ML-RPBE gives the (01-15) surface of Ba2RhZn (space group R3m) a H adsorption energy (RPBE) of -0.4 eV. ML-DFT-r2SCAN predicts that C$_3$Cr$_5$Mg$_2$(0001) surface (space group #166) has an E$_{ads}$(F) from r2SCAN of -2.4 eV. ML-RPBE gives the (110) surface of Hf5S4 (space group I4/m) a H adsorption energy (RPBE) of -0.3 eV. ML-RPBE predicts that Au$_2$Dy$_5$In(001) surface (space group #140) has an O adsorption energy (RPBE) of -3.3 eV. an ML model of the study of adsorption in HSE06+D4 (starting from r2SCAN's structures) gives B$_2$Ga(11$\bar{2}$0) surface (space group #144) an E$_{ads}$(H) from HSE06+D4 of -0.7 eV. ML-RPBE predicts that Mo$_4$PdTa$_5$(001) surface (space group #123) has an O adsorption energy (RPBE) of -1.9 eV. ML-RPBE gives the (100) surface of Sc2U4Ga4Si3C2 (space group P2) an OH adsorption energy (RPBE) of -1.3 eV. ML-RPBE gives Hf$_4$N$_6$NbY(10$\bar{1}$10) surface (space group #166) an O adsorption energy (RPBE) of -1.5 eV. an ML model of the study of adsorption in HSE06 (starting from r2SCAN+rVV10's structures) predicts that CrGaMn$_2$(001) surface (space group #123) has a CO adsorption energy (HSE06) of -1.9 eV. ML-DFT-r2SCAN predicts that Be$_4$IrO$_7$(210) surface (space group #216) has a ΔE$_{ads}$(CH$_3$) at the r²SCAN level of -0.3 eV. ML-RPBE gives the (10-11) surface of NiB2 (space group P6/mmm) a H adsorption energy (RPBE) of -0.2 eV. ML-DFT-r2SCAN gives C$_2$GeNb$_4$(111) surface (space group #63) an E$_{ads}$(F) from r2SCAN of -2.4 eV. ML-RPBE predicts that the (001) surface of Y2Ge7Al (space group P4mm) has a CO adsorption energy (RPBE) of -0.4 eV. ML-DFT-r2SCAN gives La$_2$O$_5$Sc$_2$(010) surface (space group #74) a ΔE$_{ads}$(H$_2$O) at the r²SCAN level of -1.3 eV. ML-RPBE predicts that B$_4$NaNi$_4$Sc(31$\bar{1}$) surface (space group #12) has an O adsorption energy (RPBE) of -1.5 eV. an ML model of the study of adsorption in HSE06 (starting from r2SCAN's structures) predicts that GaIrNi(210) surface (space group #62) has a CO adsorption energy (HSE06) of -2.3 eV. an ML model of the study of adsorption in HSE06+D4 (starting from r2SCAN's structures) gives Al$_2$GeS(110) surface (space group #122) an E$_{ads}$(S) from HSE06+D4 of -1.0 eV. an ML model of the study of adsorption in HSE06 (starting from r2SCAN's structures) gives Co$_2$Ge$_2$Na(001) surface (space group #139) a HSE06-calculated sulfur adsorption energy ΔE_S of -0.8 eV. ML-DFT-r2SCAN gives NiSn$_{16}$Y$_2$(0001) surface (space group #160) a ΔE$_{ads}$(CO) at the r²SCAN level of -0.6 eV. ML-DFT-r2SCAN gives CNi$_3$Zr$_3$(111) surface (space group #227) an E$_{ads}$(H) from r2SCAN of -1.1 eV. ML-DFT-r2SCAN predicts that Bi$_4$Hg$_2$Pd$_2$Sn$_3$(0001) surface (space group #166) has an E$_{ads}$(O) from r2SCAN of 1.5 eV. an ML model of the study of adsorption in HSE06 (starting from r2SCAN's structures) gives NiO$_6$PtSr$_3$(11$\bar{2}$0) surface (space group #167) a HSE06-calculated oxygen adsorption energy ΔE_O of 2.5 eV. ML-RPBE predicts that AuBCaPt$_3$(10$\bar{1}$0) surface (space group #191) has a S adsorption energy (RPBE) of -1.6 eV. an ML model of the study of adsorption in HSE06 (starting from r2SCAN's structures) predicts that As$_4$CsSr$_4$Y(001) surface (space group #11) has a HSE06-calculated sulfur adsorption energy ΔE_S of -1.2 eV.